All results below come from a machine-learned surrogate that estimates what the named method would give; none is a calculation or measurement. Some random noise has been added.

The ML-r2SCAN+rVV10 interfacial work of separation (both surfaces relaxed, impurity retained by the one that binds it more strongly) for Rh(111) on Si-ended La2SiO5(010) (X1 oxyorthosilicate structure) with S at a coverage of 1/3 ML between them (remark: this method failed a lab check: a work of adhesion's change between two substrates) is 0.6 J/m².
If ML-r2SCAN+rVV10 is used for the interface between Ir(111) and Fe2P-type Pd2Si(0001) containing 2.8e14 atoms/cm² of C (remark: this method has passed no lab check, and failed one on pairs that react), the resulting separation energy per unit area (after relaxation, impurity kept on the side that minimizes the energy) is about 3.1 J/m2.
Q: What is the ML-r2SCAN+rVV10 relaxed separation energy per unit area for an interface holding 1.1e15 C atoms per square centimetre between CoAl(110) and Ta-ended tungsten carbide-type TaN(10-11) (remark: this method has passed no lab check, and failed one on pairs that react)? A: 4.0 J/m2.
Question: For an overlayer of Mo(110) on Ti-ended PbTiO3(100) (tetragonal perovskite structure) with C at 0.33 monolayer coverage at the buried interface (remark: this method failed a lab check: a work of adhesion's change between two substrates), what is the film-substrate work of separation (including relaxation, with the impurity remaining on the surface where it is more stable) in ML-r2SCAN+rVV10? Answer: 1.3 J/m2.
Density functional theory with ML-r2SCAN puts the relaxed adhesion energy (work per area to split the interface, minimized over which surface keeps the impurity) for the Bi(0001)/TiSi2(010) (C49 structure) junction incorporating N at 12.4 atoms per nm² (remark: not checked against measurements) at 0.1 J/m2.
For the Ir(111)/ZrO2(101) (tetragonal zirconia structure) stack with 1.1e15 Si atoms per square centimetre between the layers (remark: this method failed a lab check: a work of adhesion's change between two substrates), we find the ML-r2SCAN+rVV10 relaxed work of separation to be about 1.56 J/m².
